Machine-learning estimates, not calculations

Calculations on Zn on Zr's site next to interstitial Zr in monoclinic ZrO2 (P21/c) with ML-estimated HSE yield a pair binding energy (> 0 is attractive) for neutral pair from neutral constituents of 8.49 eV.
Calculations on S at the O position adjacent to Cr at an interstitial site in ZnO with estimated HSE yield a pair binding energy (> 0 is attractive) for (S_O-Cr_i)^•• formed from S_O^× + Cr_i^•• of 0.11 eV.
Calculations on a Cl substitutional adjacent to Ni at an interstitial site in Si with estimated HSE yield a pair binding energy (> 0 is attractive) for (Cl_Si-Ni_i)^•• formed from Cl_Si^•• + Ni_i^× of 0.28 eV.
Calculations on Mn at the Ga position adjacent to W at the Ga position in GaN with estimated HSE yield a pair binding energy (> 0 is attractive) for (Mn_Ga-W_Ga)^•• formed from Mn_Ga^× + W_Ga^•• of 1.03 eV.
With surrogate HSE, we obtain for a Ga vacancy adjacent to Cr at an interstitial site in GaAs a pair binding energy (> 0 is attractive) for EF at the CBM of 1.44 eV.
With ML-predicted HSE, we obtain for Be at the Al position adjacent to an O vacancy in α-Al2O3 (R-3c) a pair binding energy (> 0 is attractive) for (Be_Al-V_O)^• formed from Be_Al′ + V_O^•• of 2.01 eV.
With surrogate HSE, we obtain for Co at the C position adjacent to In at the Si position in 4H-SiC a pair binding energy (> 0 is attractive) for EF at the VBM of 1.83 eV.
Calculations on I at the O position adjacent to Mg at the Si position in low quartz (SiO2) with ML-predicted HSE yield a pair binding energy (> 0 is attractive) for neutral pair from neutral constituents of 7.21 eV.
Calculations on Zn at the Ga position adjacent to F at an interstitial site in GaP with estimated HSE yield a pair binding energy (> 0 is attractive) for neutral pair from neutral constituents of 1.14 eV.
Calculations on C on B's site next to interstitial Li in BN (F-43m) with surrogate HSE yield a pair binding energy (> 0 is attractive) for (C_B-Li_i)^× formed from C_B′ + Li_i^• of 2.52 eV.
Calculations on C at the Si position adjacent to Zn at the Si position in zincblende Si0.5Ge0.5 (F-43m) (ordered arrangement of the alloy atoms) with ML-estimated HSE yield a pair binding energy (> 0 is attractive) for (C_Si-Zn_Si)′ formed from C_Si^× + Zn_Si′ of 0.2 eV.
Calculations on a Sn substitutional adjacent to O at an interstitial site in diamond (C) with ML-HSE yield a pair binding energy (> 0 is attractive) for (Sn_C-O_i)^× formed from Sn_C^× + O_i^× of 0.55 eV.
With ML-HSE, we obtain for Mg on Zn's site next to interstitial Na in InGaZnO4 (P2/m) (an ordered alloy) a pair binding energy (> 0 is attractive) for (Mg_Zn-Na_i)^• formed from Mg_Zn^× + Na_i^• of -0.01 eV.
With ML-predicted HSE, we obtain for Ga on W's site next to P on Se's site in 2H-WSe2 (P63/mmc) a pair binding energy (> 0 is attractive) for neutral pair from neutral constituents of 0.74 eV.
With estimated HSE, we obtain for an O vacancy adjacent to N at an interstitial site in β-Ga2O3 (C2/m) a pair binding energy (> 0 is attractive) for neutral pair from neutral constituents of 1.63 eV.
Calculations on Hf at the Al position adjacent to Sn at the Al position in AlN with ML-estimated HSE yield a pair binding energy (> 0 is attractive) for (Hf_Al-Sn_Al)′ formed from Hf_Al^× + Sn_Al′ of 1.21 eV.